Learned estimates of DFT results for possibly hypothetical materials.

[ML-r2SCAN+U] Ba3CaMn2O8 (P4mm): phonon contribution to the Helmholtz free energy (T = 100 K) = 53 meV atom⁻¹
[ML-r²SCAN] La2MgRh3Al4 (P-4m2): imaginary part of the dielectric function at 633 nm = 15